Surrogate-model predictions

[ML-predicted r²SCAN+rVV10] MnPt (001) on top of BiOBr (001) (remark: this method failed a lab check: work of separation): W_sep = 0.67 J/m2
[ML-predicted r²SCAN+rVV10] Au (111) on top of MoN (11-20): W_sep = 2.34 J/m2
[ML-predicted r²SCAN+rVV10] Pnma TaVO5(101) on P212121 BaSiO3(001): W_sep = 0.39 J/m2
[ML-predicted r²SCAN+rVV10] Si-terminated CoSi (111)–Sc (0001) interface (remark: this method has passed no lab check, and failed one on pairs that react): W_sep = 4.03 J/m2
[ML-predicted r²SCAN+rVV10] Mg(0001) on GeO2(100) (rutile structure) (remark: this method failed a lab check: a work of adhesion's change between two substrates): W_sep = 2.12 J/m2
[ML-predicted r²SCAN+rVV10] I4/mmm WSi2(101) on I4/mmm BaO2(110) (remark: this method failed a lab check: work of separation): W_sep = 3.03 J/m2
[ML-predicted r²SCAN+rVV10] tungsten carbide-structured TaN (10−10)–Nb (110) interface (remark: this method has passed no lab check, and failed one on pairs that react): W_sep = 3.84 J/m2
[ML-predicted r²SCAN+rVV10] Tl (10-10) on top of MgPdF6 (01-12) (remark: this method failed a lab check: work of separation): W_sep = 2.71 J/m2
[ML-predicted r²SCAN+rVV10] CoAl (100) on top of Mg3Nb6O11 (0001) (remark: this method failed a lab check: work of separation): W_sep = 1.73 J/m2
[ML-predicted r²SCAN+rVV10] Cu (110) on top of FeSe2 (010) (remark: this method failed a lab check: work of separation): W_sep = 1.72 J/m2
[ML-predicted r²SCAN+rVV10] TiTc (111) on top of Ti5Si3 (0001): W_sep = 5.43 J/m2
[ML-predicted r²SCAN+rVV10] F-43m AlP(110) on P4/nmm SrHBr(001): W_sep = 0.2 J/m2
[ML-predicted r²SCAN+rVV10] Zr2InN (10-10) on top of HfH2 (101): W_sep = 1.36 J/m2
[ML-predicted r²SCAN+rVV10] Bi2Ir2O7 (100) on top of ZrSi2 (001): W_sep = 2.88 J/m2
[ML-predicted r²SCAN+rVV10] CoSi (110) on top of Ho (0001): W_sep = 3.61 J/m2
[ML-predicted r²SCAN+rVV10] NbAs (001) on top of WN (0001): W_sep = 5.65 J/m2
[ML-predicted r²SCAN+rVV10] TiRe (110) on top of NiSb2 (101): W_sep = 2.95 J/m2
[ML-predicted r²SCAN+rVV10] LaAsTe (101) on top of NdSe2 (100): W_sep = 0.63 J/m2
[ML-predicted r²SCAN+rVV10] Nb2Se (100) on top of ZrSe3 (001) (remark: this method failed a lab check: work of separation): W_sep = 1.28 J/m2
[ML-predicted r²SCAN+rVV10] Ni3P (101) on top of SrAu2O4 (110) (remark: this method failed a lab check: work of separation): W_sep = 3.14 J/m2
[ML-predicted r²SCAN+rVV10] Ta3N5 (110)–Y (0001) interface (remark: this method failed its lab check): W_sep = 2.65 J/m2
[ML-predicted r²SCAN+rVV10] Li (100) on top of ferroelectric orthorhombic HfO2 (110) (remark: this method failed a lab check: work of separation): W_sep = 1.59 J/m2
[ML-predicted r²SCAN+rVV10] Fm-3m Au(110) on Cmc21 K2S3(100) (remark: this method failed a lab check: work of separation): W_sep = 0.87 J/m2
[ML-predicted r²SCAN+rVV10] SrTiO3 (110) on top of InS (010): W_sep = 0.86 J/m2
[ML-predicted r²SCAN+rVV10] Pd2B (101) on top of Ba5Ta4O15 (0001) (remark: this method failed a lab check: work of separation): W_sep = 0.82 J/m2
[ML-predicted r²SCAN+rVV10] ThTe (110) on top of PtSi (100): W_sep = 2.42 J/m2
[ML-predicted r²SCAN+rVV10] Fm-3m RbF(100) on Fm-3m CdF2(111): W_sep = 0.27 J/m2
[ML-predicted r²SCAN+rVV10] AuZn (110) on top of La2BiO2 (101): W_sep = 1.29 J/m2
[ML-predicted r²SCAN+rVV10] NbIr3 (111) on top of Na3P (0001) (remark: this method failed a lab check: work of separation): W_sep = 1.78 J/m2
[ML-predicted r²SCAN+rVV10] ThN (100) on top of IrF3 (10-14) (remark: this method failed a lab check: work of separation): W_sep = 4.64 J/m2
[ML-predicted r²SCAN+rVV10] Im-3m V(110) on Fd-3m LuIr2(110): W_sep = 5.43 J/m2
[ML-predicted r²SCAN+rVV10] ThNi2 (0001) on top of hexagonal C (0001): W_sep = 0.98 J/m2